Estimated by a model fitted to DFT

Crystal & Space group & System & Theory & Result \\
\hline
diamond cubic Si & Fd-3m & Nb at a Si site beside an In atom occupying a Si site & ML-predicted HSE06 & equilibrium binding energy at the valence band's top 0.7 eV \\
zinc-blende GaAs & F-43m & substitutional Ag on the Ga site paired with substitutional C on the Ga site at nearest-neighbour distance & ML-estimated HSE06 & binding energy for Ag_Ga(0) + C_Ga(+1) → Ag_Ga–C_Ga(+1) 0.55 eV \\
4H-SiC & - & F_C-O_C complex & estimated HSE06 & binding energy (positive if they attract) (between neutral defects) 1.57 eV \\
h-BN & P63/mmc & Be on the B sublattice adjacent to the P-on-B substitution & ML-estimated HSE06 & binding energy with the Fermi level at the conduction band's bottom -0.15 eV \\
θ-Al2O3 & - & N on O's site next to W on Al's site & ML-predicted HSE06 & complex binding energy for total charge +2 2.28 eV \\
β-Si3N4 & P63/m & As_Si-Zr_Si complex & ML-estimated HSE06 & fixed-charge binding energy (q = -2) 0.39 eV \\
bixbyite Sc2O3 & - & Nb_Sc-H_i complex & estimated HSE06 & binding energy (positive if they attract) (Nb_Sc(0) + H_i(-1) → Nb_Sc–H_i(-1)) 0.28 eV \\
monoclinic HfO2 & - & complex of Al occupying one Hf site and the Be-on-Hf substitution at nearest-neighbour separation & ML-HSE06 & fixed-charge binding energy (q = 0) 1.5 eV \\
hexagonal La2O3 & - & Cu substituting for La immediately neighbouring the Sr_La substitutional defect & estimated HSE06 & binding energy at E_F = mid-gap -0.06 eV \\
InGaZnO4 & P2/m & nearest-neighbor pair of Si on the Zn site and a Hf_In substitution, an ordered alloy & ML-estimated HSE06 & binding energy (positive if they attract) (Hf_In(+1) + Si_Zn(+2) → Hf_In–Si_Zn(+3)) -0.39 eV \\
rutile TiO2 & - & substitutional Fe on the Ti site immediately neighbouring the Re-on-Ti substitution & ML-HSE06 & defect-pair binding energy for Fe_Ti(-1) + Re_Ti(+3) → Fe_Ti–Re_Ti(+2) 0.33 eV \\
diamond & - & S_C-Ni_i complex & ML-HSE06 & charge-neutral pair binding energy 2.37 eV \\
HfZrO4 & Pc & nearest-neighbor pair of titanium in place of one hafnium atom and a Ta_Hf substitution, an ordered alloy & estimated HSE06 & binding energy (positive if they attract) (Ta_Hf(+1) + Ti_Hf(-1) → Ta_Hf–Ti_Hf(0)) 0.28 eV \\
bulk 2H-MoS2 & - & complex of La in place of one Mo atom and S at a Mo site & estimated HSE06 & binding energy for all-neutral constituents 1.11 eV \\
rock-salt MgO & - & Li at an interstitial site paired with substitutional Ti on the Mg site at nearest-neighbour distance & ML-HSE06 & binding energy of the pair in charge state 0 0.47 eV \\
β-Ga2O3 & - & As on Ga's site next to interstitial N & estimated HSE06 & complex binding energy, As_Ga(+2) + N_i(-1) → As_Ga–N_i(+1) 1.58 eV \\
monoclinic ZrO2 & P21/c & Te on O's site next to interstitial vanadium (V, which isn't a vacancy) & surrogate HSE06 & pair binding energy (positive if bound) for Te$_{O}^{×}$ + vanadium$_{i}$′ ⇌ (Te$_{O}$–vanadium$_{i}$)′ 0.74 eV \\
wurtzite GaN & - & first-neighbour pair formed by a single Ge atom replacing Ga and one Ga atom in an interstitial position & ML-estimated HSE06 & binding energy for E_F pinned at the conduction band's bottom 0.37 eV \\
rhombohedral perovskite LaAlO3 & - & Be occupying one Al site with Ge substituting for La as its nearest neighbour & ML-HSE06 & charge-conserving binding energy for Be_Al(-1) + Ge_La(-3) → Be_Al–Ge_La(-4) -0.19 eV \\
tetragonal GeO2 & - & complex of Lu at a Ge site and N substituting for O & ML-predicted HSE06 & defect-pair binding energy for Lu_Ge(0) + N_O(+4) → Lu_Ge–N_O(+4) 2.43 eV \\
cubic Y2O3 & Ia-3 & Cl_O-P_Y complex & estimated HSE06 & equilibrium binding energy at the conduction band's bottom 2.16 eV \\
2H-WSe2 & P63/mmc & nearest-neighbour configuration of substitutional Hf on the W site and an extra Ni atom between lattice sites & ML-HSE06 & neutral complex dissociation energy 1.43 eV \\
zinc-blende ZnSe & - & nearest-neighbour pair of an interstitial H atom and the As-on-Zn substitution & ML-HSE06 & binding energy evaluated at the valence band's top 0.03 eV \\
alpha-quartz SiO2 & P3221 & 1NN complex of the B-on-Si substitution with a vacancy on the Si sublattice & ML-HSE06 & charge-conserving binding energy for B_Si(0) + v_Si(0) → B_Si–v_Si(0) 1.58 eV \\